Surrogate-model predictions

ML-estimated r2SCAN+rVV10 run on P4/mmm NbRu(111) on Pbcm TlF(100) (remark: this method failed a lab check: work of separation) finished: interface separation energy = 1.2 J m⁻²
ML-estimated r2SCAN+rVV10 run on FeRh(100)/CoSi(100) finished: interface separation energy = 4.2 J m⁻²
ML-estimated r2SCAN+rVV10 run on Ru(0001)/Co2AlSi2(0001) finished: interface separation energy = 4.3 J m⁻²
ML-estimated r2SCAN+rVV10 run on Cr2AlC(0001)/SiO2(001) [P4_12_12] (remark: this method failed a lab check: work of separation) finished: interface separation energy = 2.5 J m⁻²
ML-estimated r2SCAN+rVV10 run on VB(010)/FeGa3(001) (remark: this method failed a lab check: work of separation) finished: interface separation energy = 4 J m⁻²
ML-estimated r2SCAN+rVV10 run on film of Pd(001) on Al-terminated 312 MAX-structured Ti3AlC2(0001) (remark: this method has passed no lab check, and failed one on pairs that react) finished: work of interfacial separation per unit area = 5.1 J m⁻²
ML-estimated r2SCAN+rVV10 run on Fd-3m TiW(100) [bcc (100)] on Pm-3m KZnF3(100) (remark: this method failed a lab check: work of separation) finished: interface separation energy = 1.8 J m⁻²
ML-estimated r2SCAN+rVV10 run on Nb3Se4(10-10)/rhombohedral GeTe(11-20) (remark: this method failed a lab check: work of separation) finished: interface separation energy = 1 J m⁻²
ML-estimated r2SCAN+rVV10 run on PrH2(111)/cubic C(111) (remark: this method failed a lab check: work of separation) finished: interface separation energy = 3.6 J m⁻²
ML-estimated r2SCAN+rVV10 run on TiSi(110)/Ag(110) finished: interface separation energy = 2.1 J m⁻²
ML-estimated r2SCAN+rVV10 run on Hf3Si2(100)/AlF3(10-14) (remark: this method failed a lab check: work of separation) finished: interface separation energy = 1.2 J m⁻²
ML-estimated r2SCAN+rVV10 run on film of CuAu(101) on B-terminated CuAl2-structured W2B(001) (remark: this method has passed no lab check, and failed one on pairs that react) finished: work of interfacial separation per unit area = 3.1 J m⁻²
ML-estimated r2SCAN+rVV10 run on Hf5Si3(0001)/LaBr3(10-10) (remark: this method failed a lab check: work of separation) finished: interface separation energy = 1 J m⁻²
ML-estimated r2SCAN+rVV10 run on Nb(111)/ZrGe(001) finished: interface separation energy = 3.3 J m⁻²
ML-estimated r2SCAN+rVV10 run on film of Cr(110) on fluorite-structured CeO2(110) (remark: this method failed a lab check: a work of adhesion's change between two substrates) finished: work of interfacial separation per unit area = 2.7 J m⁻²
ML-estimated r2SCAN+rVV10 run on MgPd(110)/WS2(0001) (remark: this method failed a lab check: work of separation) finished: interface separation energy = 0.8 J m⁻²
ML-estimated r2SCAN+rVV10 run on Au(110)/Ta2C(0001) finished: interface separation energy = 3.9 J m⁻²
ML-estimated r2SCAN+rVV10 run on Ti2GaC(0001)/KLaTe2(10-14) (remark: this method failed a lab check: work of separation) finished: interface separation energy = 1.5 J m⁻²
ML-estimated r2SCAN+rVV10 run on Im-3m K(110) on F-43m BN(100) (remark: this method failed a lab check: work of separation) finished: interface separation energy = 1.9 J m⁻²
ML-estimated r2SCAN+rVV10 run on TbZn(100)/PdHg(101) finished: interface separation energy = 2.8 J m⁻²
ML-estimated r2SCAN+rVV10 run on P6/mmm YSi2(10-10) on Fd-3m LaMg2(110) finished: interface separation energy = 2.2 J m⁻²
ML-estimated r2SCAN+rVV10 run on CuBSe2(101)/tetragonal BaTiO3(110) finished: interface separation energy = 1.1 J m⁻²
ML-estimated r2SCAN+rVV10 run on Fm-3m Co(100) on I-42d CaGeN2(110) (remark: this method failed a lab check: work of separation) finished: interface separation energy = 2.1 J m⁻²
ML-estimated r2SCAN+rVV10 run on BaMg2As2(0001)/LaYO3(110) finished: interface separation energy = 1.2 J m⁻²
ML-estimated r2SCAN+rVV10 run on FeCo(110)/Dy(0001) finished: interface separation energy = 3.5 J m⁻²
ML-estimated r2SCAN+rVV10 run on film of Nb(110) on GeO2(101) (rutile type) (remark: this method failed a lab check: a work of adhesion's change between two substrates) finished: work of interfacial separation per unit area = 4.5 J m⁻²
ML-estimated r2SCAN+rVV10 run on I-4 Zr3Te(110) on I4/mmm TiAl3(001) finished: interface separation energy = 3.7 J m⁻²
ML-estimated r2SCAN+rVV10 run on NiB(110)/Al(100) finished: interface separation energy = 3.2 J m⁻²
ML-estimated r2SCAN+rVV10 run on Ti3AlC(110)/Rb2O(110) (remark: this method failed a lab check: work of separation) finished: interface separation energy = 1.6 J m⁻²
ML-estimated r2SCAN+rVV10 run on Fm-3m TbTe(100) on P4/mbm Nb3Si2(100) finished: interface separation energy = 1.8 J m⁻²
ML-estimated r2SCAN+rVV10 run on BaTe(100)/InTaO4(010) finished: interface separation energy = 1.3 J m⁻²
ML-estimated r2SCAN+rVV10 run on Cu3Al(100)/Nb2C(100) finished: interface separation energy = 3.2 J m⁻²